Estimated by a model fitted to DFT

{"formula": "SiC", "sg": "F-43m", "case": "interstitial ruthenium diffusion, 3C, charge +4", "xc": "ML-r2SCAN", "kinetic barrier to long-range diffusion [eV]": 3.49}
{"formula": "MgO", "case": "Ni_Mg–V_Mg pair carrying total charge -1, rock-salt", "xc": "estimated r2SCAN", "hopping barrier for long-range diffusion [eV]": 2.21}
{"formula": "ZnO", "sg": "P63mc", "case": "migration of interstitial germanium, wurtzite, charge 0", "xc": "surrogate r2SCAN", "migration barrier [eV]": 0.84}